Estimates, from a fitted model

# ML-estimated bandgap [eV]
CeSeF, 2.07
aluminum indium nitride Al₀.₀₅In₀.₉₅N, 1.09
Ge₀.₀₆Pb₀.₉₄Bi₂Te₂S₂, 0.36
K₂VNO₆, 3.20
holmium erbium oxide Ho₃ErO₆, 5.27
Rb1.5Cs0.5WS4, 2.56
Mo0.7W0.3O2, 0.86
K₂Dy₁.₉Lu₀.₁Ti₃O₁₀, 3.33
Pnma KMnSbO4, 2.41
Fm-3m Cs2KInCl6, 4.89
Ba₂AgO₂Cu₂Se₂, 1.27
rubidium indium sulfide RbInS₃, 2.50
SmSbSeSO, 0.88
K2InSe8, 1.85
calcium lead fluoride Ca₀.₀₄Pb₀.₉₆F₂, 5.66
tin indium selenide Sn₀.₇In₀.₃Se, 0.89
SnO₀.₈₈Te₀.₁₂, 1.27
TmCd₃Sb₂P, 0.46
lithium lanthanum tin sulfide LiLaSnS₄ (Ama2, no. 40), 2.58
ScTlSSe, 1.18
Ca2InSbO6, 4.03
Na₂SrSiS₄, 4.33
RbGeYbS₃, 1.97
NaBi₂Se₃Cl, 0.91
Er0.2Nd1.8Zr2O7, 4.83
Li3InAs2, 1.09
SrScHSi, 0.77
cesium mercury sulfide Cs₂HgS₂ (I4/mmm, no. 139), 3.25
R-3m NaDySe1.5S0.5, 3.11
Na₂Zn₀.₇Cd₀.₃Ge₂Se₆ (Cc, no. 9), 2.33
RbCaF2.98Cl0.02, 10.82
CdSr₀.₁₅Ge₀.₈₅P₂, 1.57